Compound & Space group & System & Theory & Remark & Result \\
\hline
tetragonal Fe$_2$ZrO$_4$ & I4$_1$/a & at 300 K & ML-r2SCAN+U & - & median free path ℓ of the phonons that carry heat 30 nm \\
amorphous Zr52Ni25Bi23 oxide & - & - & ML-r2SCAN+rVV10 & a learned potential made the glass & mean bond length ⟨d⟩ 2.16 Å \\